Estimates, from a fitted model

For each compound: ML-estimated band gap [eV]; ML-estimated energy of formation [eV atom⁻¹]
P0.97As0.03: 0.49 -0.02
S0.99Bi0.01O3: 4.61 -1.2
K2Pd2Zn2Si3O11: 2.55 -2.2
Ge1 Sb2 Zn1: 0.54 -0.08
CaP1.45As0.55O6: 5.99 -2.6
Cs1 La1 O3: 3.96 -2.5
Cs3 Cu3 S7 Zr2 (space group No. 63): 1.85 -1.4
F3 O6 Pr3 W1: 3.65 -3.5
Ga1 O6 Sb1 Sr2: 4.03 -2.6
Al0.89Mn0.11N: 5.06 -1.5
Cu1 Gd1 Mn1 Se3: 1.58 -1.2
Lu0.3Pr0.7VO4: 3.36 -3.1
Ga1 Pt1 S7 Sm3: 1.95 -1.7
Na1 Nd1 S3 Tl2: 2.15 -1.3
In0.4Al0.6N: 3.23 -1.0
Mg0.5Mn0.5GeN2: 2.80 -0.60